At the ML model of a dielectric-dependent hybrid+SOC level, BaHf0.75Ti0.25O3/BaTiO3 on BaSn0.75Ge0.25O3(001) (remark: this method failed a lab check) shows a hole barrier from the first layer into the second of -0.53 eV. According to an ML model of a dielectric-dependent hybrid+SOC, the potassium tantalate/strontium stannate heterojunction on Ba₀.₅Pb₀.₅Zr₀.₂₅Sn₀.₇₅O₃(001) (remark: this method failed a lab check) has a hole barrier from the first layer into the second of 0.57 eV. At the ML model of a dielectric-dependent hybrid+SOC level, the potassium tantalate/lanthanum lutetium oxide heterojunction on LaGaO₃(001) (remark: this method failed a lab check) shows a hole barrier from the first layer into the second of -0.71 eV. At the ML model of a dielectric-dependent hybrid+SOC level, the calcium hafnate/Ba₀.₅Ca₀.₅Sn₀.₇₅Ti₀.₂₅O₃ heterojunction on Ba₀.₅Sr₀.₅TiO₃(001) (remark: this method failed a lab check) shows a hole barrier from the first layer into the second of 0.18 eV. According to an ML model of a dielectric-dependent hybrid+SOC, the SrHfₓTi₁₋ₓO₃ (x = 0.5)/lead titanate heterojunction on K₀.₅Ag₀.₅SbO₃(001) (remark: this method failed a lab check) has a hole barrier from the first layer into the second of -1.33 eV. At the ML model of a dielectric-dependent hybrid+SOC level, the lanthanum scandate/sodium niobate heterojunction on PrScO₃(001) (remark: this method failed a lab check) shows a hole barrier from the first layer into the second of -0.23 eV. At the ML model of a dielectric-dependent hybrid+SOC level, the SrₓCa₁₋ₓSnO₃ (x = 0.5)/strontium titanate heterojunction on AgTaO₃(001) (remark: this method failed a lab check) shows a hole barrier from the first layer into the second of -1.07 eV. At the ML model of a dielectric-dependent hybrid+SOC level, the silver niobate/BaₓCa₁₋ₓSnO₃ (x = 0.5) heterojunction on NdScO₃(001) (remark: this method failed a lab check) shows a hole barrier from the first layer into the second of 1.42 eV. At the ML model of a dielectric-dependent hybrid+SOC level, the SrₓCa₁₋ₓZrO₃ (x = 0.5)/lanthanum scandate heterojunction on SrTiO₃(001) (remark: this method failed a lab check) shows a hole barrier from the first layer into the second of -0.58 eV. At the ML model of a dielectric-dependent hybrid+SOC level, the KₓNa₁₋ₓNbO₃ (x = 0.5)/lead hafnate heterojunction on Ba₀.₅Pb₀.₅Hf₀.₅Ti₀.₅O₃(001) (remark: this method failed a lab check) shows a hole barrier from the first layer into the second of -0.56 eV. According to an ML model of a dielectric-dependent hybrid+SOC, KNbO3/K0.5Ag0.5NbO3 on SrZrO3(001) (remark: this method failed a lab check) has a hole barrier from the first layer into the second of -0.08 eV. According to an ML model of a dielectric-dependent hybrid+SOC, LaAl0.25Sc0.75O3/Sr0.5Pb0.5SnO3 on BaTiO3(001) (remark: this method failed a lab check) has a hole barrier from the first layer into the second of -0.44 eV. According to an ML model of a dielectric-dependent hybrid+SOC, the BaHfₓTi₁₋ₓO₃ (x = 0.75)/strontium stannate heterojunction on SrTiO₃(001) (remark: this method failed a lab check) has a hole barrier from the first layer into the second of 0.55 eV. At the ML model of a dielectric-dependent hybrid+SOC level, the Sr₀.₅Pb₀.₅Ti₀.₇₅Ge₀.₂₅O₃/silver niobate heterojunction on KTaO₃(001) (remark: this method failed a lab check) shows a hole barrier from the first layer into the second of 0.10 eV. At the ML model of a dielectric-dependent hybrid+SOC level, the lead titanate/LaAlₓGa₁₋ₓO₃ (x = 0.5) heterojunction on GdScO₃(001) (remark: this method failed a lab check) shows a hole barrier from the first layer into the second of 1.11 eV. At the ML model of a dielectric-dependent hybrid+SOC level, La0.5Bi0.5Al0.5Sc0.5O3/KNbO3 on LSAT(001) (remark: this method failed a lab check) shows a hole barrier from the first layer into the second of 0.96 eV.